Estimated by a model fitted to DFT

At the ML-estimated r2SCAN+rVV10 level, Cmcm ScSi(010) on Pmmn Cu3Al(001) shows a work of separation (WoS) of 2.9 J/m2.